Estimated by a model fitted to DFT

crystal & method & remark & work of separation (WoS) [J/m²] \\
\hline
CoGa$_3$(001)/NbO(100) & surrogate r2SCAN+rVV10 & - & 3.57 \\
Fd-3m ScNi2(110) on P3121 GaPO4(10-12) & surrogate r2SCAN+rVV10 & this method failed a lab check: work of separation & 2.65 \\
Ta$_2$N(10$\bar{1}$0)/Ti$_2$AlC(0001) & surrogate r2SCAN+rVV10 & - & 4.2 \\
Ag(111)/ScAlCO(01$\bar{1}$2) & surrogate r2SCAN+rVV10 & this method failed a lab check: work of separation & 0.97 \\
RbErO$_2$(10$\bar{1}$4)/HgF$_2$(111) & surrogate r2SCAN+rVV10 & - & 1.28 \\
V$_5$Si$_3$(110)/GaPO$_4$(10$\bar{1}$2) & surrogate r2SCAN+rVV10 & this method failed a lab check: work of separation & 2.71 \\
CsCl(100)/cubic GeTe(100) & surrogate r2SCAN+rVV10 & - & 0.3 \\
Nb$_5$N$_6$(0001)/Nb$_4$AlC$_3$(0001) & surrogate r2SCAN+rVV10 & - & 2.25 \\